# Values estimated by a neural network for real and hypothetical materials (not calculations)

Formula & Symmetry & Method & Result \\
\hline
AuInO$_4$RbSm$_2$Te & P$\bar{1}$, No. 2 & ML-r²SCAN+rVV10 & hole effective mass 0.9 mₑ \\
Sr3GeCl2 & Fddd & ML-r²SCAN+rVV10 & hole effective mass 1.6 mₑ \\
CoCsNpSe$_3$ & Cmcm, No. 63 & ML-HSE06 with spin-orbit coupling where it matters, averaged at 300 K, over all directions & avg. m$_h$* at the HSE06 level 1.8 mₑ \\
K2YAcTe4 & P2/m & ML-r²SCAN & hole effective mass 0.7 mₑ \\
O$_4$PY & Pmmn, No. 59 & ML-r²SCAN & hole effective mass 2.7 mₑ \\
SiAs4Se8 & P1 & ML-r²SCAN+rVV10 & hole effective mass 1.2 mₑ \\
GaNiO$_4$Sc & Imma, No. 74 & ML-r²SCAN+U & hole effective mass 2.0 mₑ \\
Cd$_5$Mn$_8$Te$_{13}$ & R3m, No. 160 & ML-r²SCAN+U & hole effective mass 1.1 mₑ \\
CsMgNiAs2F11 & Cmcm & ML-r²SCAN+U & hole effective mass 12 mₑ \\
Cl$_6$O$_{19}$Sr$_{19}$Zn$_3$ & P$\bar{1}$, No. 2 & ML-r²SCAN & hole effective mass 12 mₑ \\
KCaPS4 & P21/m & ML-r²SCAN+rVV10 & hole effective mass 1.3 mₑ \\
Suzuki phase F$_8$Li$_6$Mg & - & ML-r²SCAN & hole effective mass 6 mₑ \\
KCaCeBr6 & P-31c & ML-r²SCAN+U+rVV10 & hole effective mass 37 mₑ \\
CaSm2NiO5 & Immm & ML-r²SCAN+U & hole effective mass 1.3 mₑ \\
H$_6$PaTe & P$\bar{3}$1m, No. 162 & ML-r²SCAN+U+rVV10 & hole effective mass 5 mₑ \\
C$_{18}$H$_{14}$FNO$_3$S & P$\bar{1}$, No. 2 & ML-r²SCAN+rVV10 & hole effective mass 12 mₑ \\
GeHfNa$_2$Se$_4$ & P2/m, No. 10 & ML-r²SCAN+rVV10 & hole effective mass 0.4 mₑ \\
Al$_2$LaNi$_2$O$_9$Sb & P1, No. 1 & ML-r²SCAN & hole effective mass 6 mₑ \\
AuF$_5$Li & P$\bar{1}$, No. 2 & ML-r²SCAN & hole effective mass 7 mₑ \\
HAsBr$_{4}$ & R$\bar{3}$m, no. 166 & ML-r²SCAN+rVV10 & hole effective mass 1.6 mₑ \\
GeIn$_2$K$_2$Se$_6$ & Cc, No. 9 & ML-r²SCAN+rVV10 & hole effective mass 1.7 mₑ \\
CaO$_5$Sr$_4$ & R$\bar{3}$m, No. 166 & ML-r²SCAN & hole effective mass 1.8 mₑ \\
FeIrO$_6$Sr$_3$ & P$\bar{1}$, No. 2 & ML-r²SCAN & hole effective mass 6 mₑ \\
Rb3GaSe3 & C2/m & ML-r²SCAN+rVV10 & hole effective mass 4 mₑ \\